## Mg4Si10O23F2 (C2)
ML-r2SCAN results
shear modulus G: 34.8 GPa

## ordered Mg0.5Zn0.5SnAsP (C2)
ML-r2SCAN results
shear modulus G: 31.9 GPa